Surrogate-model predictions

At the estimated r²SCAN+rVV10 level, YRh₂ (111) on IrGe₄ (0001) shows a work of separation of 3.6 J/m².
According to estimated r²SCAN+rVV10, F-43m GaAs(110) on F-43m VFeSb(110) has a work of separation of 2.49 J/m².
At the estimated r²SCAN+rVV10 level, Ag (001) in contact with matlockite-type BiOCl (001) (remark: this method failed a lab check: a work of adhesion's change between two substrates) shows a work of separation of 0.51 J/m².
According to estimated r²SCAN+rVV10, LaRh (001) on PtS (110) (remark: this method failed a lab check: work of separation) has a work of separation of 2.94 J/m².
According to estimated r²SCAN+rVV10, Pmmn RuB2(001) on P63mc Ru7B3(10-10) has a work of separation of 5.03 J/m².
According to estimated r²SCAN+rVV10, La (111) in contact with Ca-ended orthorhombic perovskite-type CaZrO₃ (010) (remark: this method failed a lab check: a work of adhesion's change between two substrates) has a work of separation of 1.29 J/m².
According to estimated r²SCAN+rVV10, FePd (101) on Pt₃Si (101̄) has a work of separation of 3.26 J/m².
According to estimated r²SCAN+rVV10, Ba₂Nb₅O₉ (001) on BaMg₂Bi₂ (0001) (remark: this method failed a lab check: work of separation) has a work of separation of 1.11 J/m².
According to estimated r²SCAN+rVV10, ZrSe₂ (0001) on SnS (100) has a work of separation of 0.36 J/m².
At the estimated r²SCAN+rVV10 level, TiAl (110) on Y₂BiO₂ (001) shows a work of separation of 2.12 J/m².
According to estimated r²SCAN+rVV10, Ta (110) in contact with molybdenum disilicide-type MoSi₂ (101) (remark: this method has passed no lab check, and failed one on pairs that react) has a work of separation of 4.37 J/m².
According to estimated r²SCAN+rVV10, CdSnP₂ (110) on RbO (001) has a work of separation of 0.39 J/m².
At the estimated r²SCAN+rVV10 level, NbGe₂ (101̄0) on MoSe₂ (0001) (remark: this method failed a lab check: work of separation) shows a work of separation of 0.78 J/m².
According to estimated r²SCAN+rVV10, Au (110) on Nb₃Si (110) has a work of separation of 3.84 J/m².
At the estimated r²SCAN+rVV10 level, cubic TaN (100) on MgB₇ (001) (remark: this method failed a lab check: work of separation) shows a work of separation of 2.26 J/m².
According to estimated r²SCAN+rVV10, TiSi₂ (010) [Fddd] on PbClF (001) (remark: this method failed a lab check: work of separation) has a work of separation of 0.57 J/m².
At the estimated r²SCAN+rVV10 level, Cmcm Hf3AlN(001) on R-3m Bi2Se3(0001) (remark: this method failed a lab check: work of separation) shows a work of separation of 2.07 J/m².
According to estimated r²SCAN+rVV10, TbZn (110) on GaAs (110) (remark: this method failed a lab check: work of separation) has a work of separation of 1.84 J/m².
At the estimated r²SCAN+rVV10 level, LuRh₂ (100) on Pb (100) shows a work of separation of 2.54 J/m².
At the estimated r²SCAN+rVV10 level, Fm-3m Ni(100) on Cmcm Pd3Te2(110) shows a work of separation of 3.01 J/m².
According to estimated r²SCAN+rVV10, MoN (101̄0) on Cs₂HgO₂ (101) (remark: this method failed a lab check: work of separation) has a work of separation of 0.42 J/m².
According to estimated r²SCAN+rVV10, Pm-3m RuAl(100) on Pm-3m ZrRu(100) has a work of separation of 5.51 J/m².
According to estimated r²SCAN+rVV10, Ti₃Al (202̄1) on Fe₃O₄ (111) has a work of separation of 3.5 J/m².
According to estimated r²SCAN+rVV10, Pt(001) on Ti-ended Ti2AlC(0001) (211 MAX structure) (remark: this method has passed no lab check, and failed one on pairs that react) has a work of separation of 6.88 J/m².
According to estimated r²SCAN+rVV10, P21/m Ta2Se3(10-1) on F-43m CuBr(110) (remark: this method failed a lab check: work of separation) has a work of separation of 0.29 J/m².
At the estimated r²SCAN+rVV10 level, GaSb (100) on cubic ZrO₂ (111) shows a work of separation of 0.66 J/m².
At the estimated r²SCAN+rVV10 level, TiAlN₂ (110) [rock salt (100)] on KGa₃ (112) (remark: this method failed a lab check: work of separation) shows a work of separation of 1.04 J/m².
At the estimated r²SCAN+rVV10 level, RuAl (110) in contact with Sr-ended cubic perovskite-type SrVO₃ (001) (remark: this method has passed no lab check, and failed one on pairs that react) shows a work of separation of 1.05 J/m².
At the estimated r²SCAN+rVV10 level, AuZn (110) on BaZrN₂ (001) (remark: this method failed a lab check: work of separation) shows a work of separation of 1.06 J/m².
According to estimated r²SCAN+rVV10, AlInAs₂ (100) [zincblende (110)] on Ca₃PN (110) has a work of separation of 0.92 J/m².
According to estimated r²SCAN+rVV10, ZrTe₃ (001) on Ti₂AlN (0001) has a work of separation of 2.42 J/m².
According to estimated r²SCAN+rVV10, P4/mmm BaNb7O9(001) on Im-3m Fe(111) has a work of separation of 1.88 J/m².